Task: estimate the ML-r²SCAN+rVV10 result for SrBe12C5N2 (space group C2).
Answer: E_form -0.44 eV/atom